The following values are all machine-learning estimates of the named functional's results, rather than calculations or measurements. Some random noise has been added.

Estimated r2SCAN | H at an interstitial site where BaGe6 meets Si(001) (remark: an idealized interface) | segregation energy (dopant energy at the best interface site minus that inside the semiconductor) | -1.72 eV
Turning to a substitutional In atom at the Cr/SiGe(001) interface (remark: an idealized interface), the estimated r2SCAN segregation energy per atom (most stable interface position minus a position inside the semiconductor) amounts to -0.8 eV.
The estimated r2SCAN interfacial dopant segregation energy for a single Cr interstitial placed at the Be5Au-on-Si(001) interface (remark: an idealized interface) is -1.02 eV.
For the segregation energy (minimum dopant energy over interface sites minus its energy within the semiconductor) for interstitial Co at the plane of contact between Y3Si5 and SiGe(001) (remark: an idealized interface), the estimated r2SCAN value is about -1.87 eV.
Here the dopant segregation energy for the ZrSi2/Ge(111) interface with a single As atom replacing Ge (remark: an idealized interface) is given by estimated r2SCAN as -1.5 eV.
Checked the estimated r2SCAN interface segregation energy (lowest-energy interface site minus semiconductor bulk site) for a single N atom replacing Si at the interface that Si(001) forms with AuCu3 (remark: an idealized interface) and got -1.2 eV.
Entry for the Sc_i defect located at the Si(001)/amorphous SiO1.22N0.52 boundary (remark: an idealized interface; a learned potential made the glass): estimated r2SCAN segregation energy per atom (most stable interface position minus a position inside the semiconductor) = about -1.9 eV.
The value we adopt for the estimated r2SCAN best-site segregation energy (interface minus semiconductor interior) of an interface between TaV2 and Si(110) containing an extra Mo atom between lattice sites (remark: an idealized interface) is -3.6 eV.
The table lists the estimated r2SCAN segregation energy (negative when the best interface site is more stable than a site inside the semiconductor) for an interface between In and Ge(110) containing the H_i defect (remark: an idealized interface) as -0.95 eV.
This section concerns the amorphous ZrO1.71N0.19/SiGe3(001) heterointerface hosting one Ru atom in an interstitial position (remark: an idealized interface; a learned potential made the glass), whose dopant segregation energy in estimated r2SCAN is -1.8 eV.
Note on In on a host lattice site at the interface of Tl on Ge(110) (remark: an idealized interface): segregation energy (energy change on moving the dopant from inside the semiconductor to its most stable interface site) with estimated r2SCAN is -0.7 eV.
For the TiGe2 (C54)/Si(111) interface with the Ga-on-Si substitution (remark: an idealized interface), estimated r2SCAN gives the interfacial segregation energy as -0.9 eV.
Estimated r2SCAN puts the segregation energy (negative when the best interface site is more stable than a site inside the semiconductor) for Bi at a site normally held by Si at the junction of NbGe2 and Si(001) (remark: an idealized interface) at -1.42 eV.
